Task: estimate the ML-r2SCAN with hybrid band edges result for the a-Si0.6Be0.4O1.8/4H-SiC insulator-semiconductor interface (remark: a learned potential made the glass; this method failed a lab check).
Answer: electron barrier 2.74 eV

Q: What does ML-r2SCAN with hybrid band edges give for amorphous Nd0.6Hf0.4O1.7 on Ge (remark: a learned potential made the glass; this method failed a lab check; 4f levels left out)?
A: The electron barrier is 2.74 eV.

Task: estimate the ML-r2SCAN with hybrid band edges result for the a-Y0.8Ta0.2O1.7/gallium nitride insulator-semiconductor interface (remark: a learned potential made the glass; this method failed a lab check).
Answer: electron barrier 1.55 eV

Task: estimate the ML-r2SCAN with hybrid band edges result for amorphous Pr2O3 on monolayer WSe2 (remark: a learned potential made the glass; this method failed a lab check; 4f levels left out).
Answer: electron barrier 2.82 eV

Q: What does ML-r2SCAN with hybrid band edges give for amorphous Ba0.8Nb0.2O1.54Y0.17 on 4H-SiC (remark: a learned potential made the glass; this method failed a lab check)?
A: The electron barrier is -0.19 eV.

Q: What does ML-r2SCAN with hybrid band edges give for the a-ScO1.29N0.14/gallium nitride insulator-semiconductor interface (remark: a learned potential made the glass; this method failed a lab check)?
A: The electron barrier is 1.50 eV.

Task: estimate the ML-r2SCAN with hybrid band edges result for the a-Al0.7Dy0.3O0.91N0.39/gallium nitride insulator-semiconductor interface (remark: a learned potential made the glass; this method failed a lab check; 4f levels left out).
Answer: electron barrier 1.60 eV

Task: estimate the ML-r2SCAN with hybrid band edges result for the a-Ta0.7Zr0.3O2.35/4H-SiC insulator-semiconductor interface (remark: a learned potential made the glass; this method failed a lab check).
Answer: electron barrier 0.34 eV

Q: What does ML-r2SCAN with hybrid band edges give for the a-Sr0.5Tm0.5O1.5La0.17/4H-SiC insulator-semiconductor interface (remark: a learned potential made the glass; this method failed a lab check; 4f levels left out)?
A: The electron barrier is -0.23 eV.

Task: estimate the ML-r2SCAN with hybrid band edges result for the a-Tm0.8Zr0.2O1.6/gallium nitride insulator-semiconductor interface (remark: a learned potential made the glass; this method failed a lab check; 4f levels left out).
Answer: electron barrier 1.50 eV

Task: estimate the ML-r2SCAN with hybrid band edges result for amorphous In0.8Ta0.2O1.7 on GaN (remark: a learned potential made the glass; this method failed a lab check).
Answer: electron barrier -0.87 eV

Q: What does ML-r2SCAN with hybrid band edges give for the a-Sc0.8Hf0.2O1.37N0.15/gallium nitride insulator-semiconductor interface (remark: a learned potential made the glass; this method failed a lab check)?
A: The electron barrier is 1.52 eV.